Machine-learning estimates:

Task: estimate the ML-r2SCAN+rVV10 with HSE06 band edges result for the monoclinic Bi2Se3O10(110)/tetragonal K2HgO2(001) interface, coincidence cell 2.
Answer: hole barrier from Bi2Se3O10 into K2HgO2 -2.29 eV

Q: What does ML-r2SCAN+rVV10 with HSE06 band edges give for F-43m BeTe(100) on R-3m KNdS2(0001) (remark: 4f levels left out)?
A: The hole barrier from BeTe into KNdS2 is -0.91 eV.